Approximate values from a learned model for real and hypothetical materials (not simulated directly)

Task: estimate the ML-r²SCAN result for amorphous Ta62Nb21Ge17 oxide (remark: a learned potential made the glass).
Answer: total dielectric constant (electronic + ionic) 16.9

Task: estimate the ML-r²SCAN result for glassy P0.55Ti0.45Ox (remark: a learned potential made the glass).
Answer: total dielectric constant (electronic + ionic) 11.7

Q: What does ML-r²SCAN give for glassy TeGaGeOx (Te:Ga:Ge = 85:9:6) (remark: a learned potential made the glass)?
A: The total dielectric constant (electronic + ionic) is 20.1.

Task: estimate the ML-r²SCAN result for glassy SnBaOx (Sn:Ba = 87:13) (remark: a learned potential made the glass).
Answer: total dielectric constant (electronic + ionic) 14.1

Q: What does ML-r²SCAN give for glassy Si0.61La0.27B0.12Ox (remark: a learned potential made the glass)?
A: The total dielectric constant (electronic + ionic) is 8.7.

Q: What does ML-r²SCAN give for glassy Si-Hf-O-N (cation ratio Si:Hf = 67:33, N/(N+O) = 0.48) (remark: a learned potential made the glass)?
A: The total dielectric constant (electronic + ionic) is 10.7.

Q: What does ML-r²SCAN give for glassy Si-Mg-B-O-N (cation ratio Si:Mg:B = 52:25:23, N/(N+O) = 0.06) (remark: a learned potential made the glass)?
A: The total dielectric constant (electronic + ionic) is 5.42.

Task: estimate the ML-r²SCAN result for glassy Ag–Sn–Te–S (19 at.% Ag, 16 at.% Sn, 14 at.% Te and 51 at.% S) (remark: a learned potential made the glass).
Answer: total dielectric constant (electronic + ionic) 18.5

Q: What does ML-r²SCAN give for glassy LuBOx (Lu:B = 52:48) (remark: a learned potential made the glass)?
A: The total dielectric constant (electronic + ionic) is 10.1.

Task: estimate the ML-r²SCAN result for glassy As–Se–S (42 at.% As, 23 at.% Se and 35 at.% S) (remark: a learned potential made the glass).
Answer: total dielectric constant (electronic + ionic) 9.8

Q: What does ML-r²SCAN give for glassy Si-Ge-B-O-N (cation ratio Si:Ge:B = 62:33:5, N/(N+O) = 0.62) (remark: a learned potential made the glass)?
A: The total dielectric constant (electronic + ionic) is 7.8.

Task: estimate the ML-r²SCAN result for amorphous Si50Al25Y25 oxynitride with 48% N (remark: a learned potential made the glass).
Answer: total dielectric constant (electronic + ionic) 11.2

Task: estimate the ML-r²SCAN result for amorphous Nb75Ga16Sn9 oxide (remark: a learned potential made the glass).
Answer: total dielectric constant (electronic + ionic) 19.2

Task: estimate the ML-r²SCAN result for glassy Nb0.58In0.42Ox (remark: a learned potential made the glass).
Answer: total dielectric constant (electronic + ionic) 20.1

Q: What does ML-r²SCAN give for glassy Ge–Sb–Se (8 at.% Ge, 43 at.% Sb and 49 at.% Se) (remark: a learned potential made the glass)?
A: The total dielectric constant (electronic + ionic) is 26.6.

Q: What does ML-r²SCAN give for glassy Si-B-O-N (cation ratio Si:B = 64:36, N/(N+O) = 0.1) (remark: a learned potential made the glass)?
A: The total dielectric constant (electronic + ionic) is 3.90.

Task: estimate the ML-r²SCAN result for glassy Ge–As–Sb–Se (16 at.% Ge, 5 at.% As, 50 at.% Sb and 29 at.% Se) (remark: a learned potential made the glass).
Answer: total dielectric constant (electronic + ionic) 32.8

Q: What does ML-r²SCAN give for glassy Si0.337N0.663:H (17 at.% H, ρ = 2.571 g/cm³) (remark: a learned potential made the glass)?
A: The total dielectric constant (electronic + ionic) is 6.59.

Q: What does ML-r²SCAN give for amorphous Hf67Si16Al17 oxide (remark: a learned potential made the glass)?
A: The total dielectric constant (electronic + ionic) is 14.3.

Q: What does ML-r²SCAN give for glassy Si0.52Ba0.26Zr0.22Ox (remark: a learned potential made the glass)?
A: The total dielectric constant (electronic + ionic) is 10.1.

Task: estimate the ML-r²SCAN result for glassy Zn0.38W0.24Sn0.2Si0.18Ox (remark: a learned potential made the glass).
Answer: total dielectric constant (electronic + ionic) 10.9

Task: estimate the ML-r²SCAN result for amorphous Sn47Ga19In18P16 oxide (remark: a learned potential made the glass).
Answer: total dielectric constant (electronic + ionic) 12.3

Task: estimate the ML-r²SCAN result for glassy Al0.66Ba0.17Si0.17Ox (remark: a learned potential made the glass).
Answer: total dielectric constant (electronic + ionic) 8.5

Task: estimate the ML-r²SCAN result for amorphous Zn60Ge32W8 oxide (remark: a learned potential made the glass).
Answer: total dielectric constant (electronic + ionic) 11.4

Task: estimate the ML-r²SCAN result for glassy Ge–As–Se (71 at.% Ge, 7 at.% As and 22 at.% Se) (remark: a learned potential made the glass).
Answer: total dielectric constant (electronic + ionic) 22.3

Q: What does ML-r²SCAN give for glassy Ge–Te–Se–S (31 at.% Ge, 13 at.% Te, 20 at.% Se and 36 at.% S) (remark: a learned potential made the glass)?
A: The total dielectric constant (electronic + ionic) is 8.5.

Task: estimate the ML-r²SCAN result for glassy Te0.56Nb0.44Ox (remark: a learned potential made the glass).
Answer: total dielectric constant (electronic + ionic) 26.0

Task: estimate the ML-r²SCAN result for glassy Hf0.36Al0.36Zr0.28Ox (remark: a learned potential made the glass).
Answer: total dielectric constant (electronic + ionic) 16.9

Q: What does ML-r²SCAN give for amorphous Hf73Al22Co5 oxide (remark: a learned potential made the glass)?
A: The total dielectric constant (electronic + ionic) is 17.0.

Q: What does ML-r²SCAN give for glassy La0.63Mg0.25Zr0.12Ox (remark: a learned potential made the glass)?
A: The total dielectric constant (electronic + ionic) is 23.8.

Task: estimate the ML-r²SCAN result for amorphous N58Nd42 at 2.637 g/cm³ (remark: a learned potential made the glass).
Answer: total dielectric constant (electronic + ionic) 20.0

Q: What does ML-r²SCAN give for glassy Ge–Te–S (31 at.% Ge, 17 at.% Te and 52 at.% S) (remark: a learned potential made the glass)?
A: The total dielectric constant (electronic + ionic) is 8.6.